ML-r2SCAN gives the interface between crystalline Zr3TiC4 and ZrO2, interfacial oxygen 2 nm⁻² (remark: a learned potential made the glass) an unrelaxed interfacial separation energy per unit area of 4.33 J/m2. ML-HSE06 predicts that C13H14Se2O3 in P-1, #2 has a predicted Eg of 3.24 eV. ML-r2SCAN predicts that SrRh6P4 in P-6m2, #187 has an intrinsic resistivity at 300 K of 62 μΩ·cm. ML-RPBE predicts that a (213)-oriented surface of Sc7Se4S4 in I4/mmm, #139 has an OOH adsorption energy (RPBE) of 2.39 eV. ML-r2SCAN gives Rb6UMo4O18 in C2/c a mh of 23.4 m₀. ML-DD-RSH-CAM predicts that Na-site Ba in Rb4Na6Li5Al5H30 in P1, #1 (remark: further charges may be stable) has a donor level (0/+1) above Ev of 5.42 eV. ML-r2SCAN predicts that CuAsTe in Pbcn, #60 has a plasma energy ħω_p of 1.34 eV. ML-r2SCAN predicts that NaO2 in Immm has a plasma energy ħω_p of 1.80 eV.